A fitted model's guesses for materials that may not exist (not calculations).

ML-DFT-r2SCAN run on Ag₃Ba₂O₆Sb [R3̄c] finished: bulk modulus = 84 GPa